silver zinc aluminum selenide AgZn2AlSe4 [I-42m], silver antisite on the zinc site, at the chemical potential limit most favorable to the defect by ML-r²SCAN with HSE06 band edges (remark: further charges may be stable) -> formation energy with the Fermi level at midgap 0.12 eV
Ca5MgCo4C14O40 [P-1] by ML-r²SCAN+U -> bulk modulus B0 70 GPa
Hf2SiO6 [Pnma] by ML-r²SCAN+rVV10 -> predicted band gap Eg 5.22 eV
amorphous Fe85Co8W7 by ML-r2SCAN (remark: a learned potential made the glass) -> mass density ρm 8.85 g/cc
amorphous Mn47La22Sn19Si12 oxide by ML-r2SCAN (remark: a learned potential made the glass) -> static relative permittivity εr 14.6
lanthanum magnesium tantalum oxide LaMgTaO5 [P4/nmm] by ML-r2SCAN -> high-frequency dielectric constant ε∞ 3.66
RbNa2FeO3 [Pnma] by ML-HSE06 -> high-frequency dielectric constant ε∞ 3.08
Be5MgSb4P4 [Pnma] by ML-DD-r²SCANH with spin-orbit coupling -> predicted band gap Eg 0.75 eV
strontium magnesium titanium oxide SrMg2Ti2O7 [Imm2], (100) surface plane by ML-r2SCAN -> γ_surf 1.17 J/m²
Ca6TiO8 [Fm-3m] by ML-r²SCANh -> high-frequency dielectric constant ε∞ 3.39
SnCr5La5BaO18 [P3] by ML-r²SCAN+U -> hole effective mass mp* 7.4 m0
HfRu(110)/Ag3AsS4(010) contact by ML-r²SCAN+rVV10 with HSE06 band edges (remark: this method failed a lab check) -> n-SBH 0.63 eV
K4Mg3Sn3Se4Cl10O2 [P212121] by ML-HSE06 -> predicted band gap Eg 3.03 eV
intermetallic Ni2RhZn3 [Cmmm], (130) surface plane by ML-r2SCAN -> vacuum work function 4.58 eV
CeKP4O12 [P2_1/c] by ML-r²SCAN+U -> electron band mass 48 m0
Zn4SeS3 [R3m], Gd on Zn's site, in the growth that favours it most by ML-r²SCAN with HSE06 band edges (remark: further charges may be stable) -> formation energy with the Fermi level at midgap 1.07 eV
Ge16.1Li10.6B8.9Mg6.8O57.6 glass by ML-r²SCAN with HSE06's shift (remark: a learned potential made the glass; this method failed a lab check) -> predicted Tauc gap energy ET 4.73 eV
monolayer Sb2Te3 in contact with Nb(110) by ML-r²SCAN+rVV10 with HSE06 band edges (remark: this method failed a lab check) -> n-SBH -0.17 eV
Pb(001) on GeO2(0001) (quartz structure) by ML-r²SCAN+rVV10 (remark: this method failed a lab check) -> work of separation W_sep 0.29 J/m²
strontium calcium fluoride SrCaF5 [P4/mmm] by ML-r2SCAN -> predicted band gap Eg 0.00 eV
hafnium iron germanide HfFeGe [Pnma], neutral vacancy on the germanium sublattice, Ge-rich limit by ML-r2SCAN -> E_form 3.47 eV
amorphous Hf38Si36B26 oxide by ML-r²SCAN with HSE06's shift (remark: a learned potential made the glass; this method failed a lab check) -> predicted Tauc gap energy ET 6.07 eV
PuRbO3Cl [P2_1/m], hydrogen interstitial, at the chemical potential limit most favorable to the defect by ML-r²SCAN with HSE06 band edges (remark: further charges may be stable) -> formation energy with the Fermi level at midgap 0.07 eV
BaAsS2 [C2] by ML-r²SCAN+rVV10 -> heat of formation -1.33 eV/atom
Al27.5Hf6.6La4.6O61.3 glass by ML-r²SCAN with HSE06's shift (remark: a learned potential made the glass; this method failed a lab check) -> predicted Tauc gap energy ET 6.08 eV
monolayer SnSe2 in contact with Al(110) by ML-r²SCAN+rVV10 with HSE06 band edges (remark: this method failed a lab check) -> n-SBH 0.43 eV
ZnO(000-1)/Na interface by ML-r²SCAN with HSE06 band edges (remark: this method failed a lab check) -> n-SBH 0.31 eV
strontium iridium fluoride SrIrF6 [Fm-3m] by ML-HSE06 -> predicted band gap Eg 2.16 eV
Sb in Ni at 850 K by ML-r2SCAN -> segregation free energy at grain boundaries (ΔF_seg) -0.72 eV
Hf12.5Ti8.2Sc7.9Al7.2O64.2 glass by ML-r2SCAN (remark: a learned potential made the glass) -> static relative permittivity εr 19.1
calcium gallium sulfide CaGa4S7 [Pmn2_1], (110) surface plane by ML-r2SCAN -> γ_surf 0.46 J/m²
MnAg2CO2F6 [P-1], single Ag ↔ Mn site swap, charge: 0 by ML-r2SCAN -> site-exchange energy for two neighboring atoms 2.19 eV